Estimated by a model fitted to DFT

Ga2O3, W_int in the +2 charge state, β-phase by ML-predicted HSE06 → kinetic barrier to long-range diffusion 1.32 eV
alpha-quartz SiO2, Be_Si substitutional defect adjacent to Li at an interstitial site by estimated HSE06 (remark: shallow levels aren't counted) → thermodynamic charge transition level (+1/0) from the valence band 0.83 eV
monoclinic ZrO2, Sr_Zr substitutional defect in the first coordination shell of a single Si atom replacing O by estimated HSE06 (remark: shallow levels aren't counted) → position of the 0/-1 level above the VBM 3.36 eV
rutile SnO2 in P42/mnm, Ti occupying one Sn site next to Y at a site normally held by Sn by ML-estimated HSE06 → complex binding energy with E_F at the valence band's top 0.53 eV
h-BN in P63/mmc, Ca_B-V_N pair by surrogate HSE06 (remark: shallow levels aren't counted) → transition level above valence band (+2/+1) 0.08 eV
zinc-blende ZnSe, complex of Ga at a Zn site and the Zn vacancy by surrogate HSE06 (remark: shallow levels aren't counted) → +1/0 thermodynamic level below the CBM 2.1 eV
GaAs, substitutional F on the As sublattice diffusing with a As vacancy in the -1 charge state, zinc-blende by surrogate r2SCAN → energy barrier for diffusion (excluding formation) 2.55 eV
monoclinic HfO2, nearest-neighbour configuration of W substituting for Hf and a single I atom replacing O by ML-estimated HSE06 → binding energy (positive if they attract) (Fermi level at the conduction band's bottom) 1.7 eV